{"formula": "V3Pd on an amorphous Al2O3 substrate", "xc": "ML-DFT-r2SCAN", "remark": "a learned potential made the glass", "work of separation with slabs frozen at the interface geometry [J/m^2]": 2.1}
{"formula": "Ni3Hf on an amorphous HfSiO4 substrate", "xc": "ML-DFT-r2SCAN", "remark": "a learned potential made the glass", "work of separation with slabs frozen at the interface geometry [J/m^2]": 1.6}
{"formula": "largely disordered SrW on an amorphous ZrO2 substrate", "xc": "ML-DFT-r2SCAN", "remark": "a learned potential made the glass", "work of separation with slabs frozen at the interface geometry [J/m^2]": 3.5}
{"formula": "Re3Be on amorphous Al2O3", "xc": "ML-DFT-r2SCAN", "remark": "a learned potential made the glass", "work of separation with slabs frozen at the interface geometry [J/m^2]": 2.4}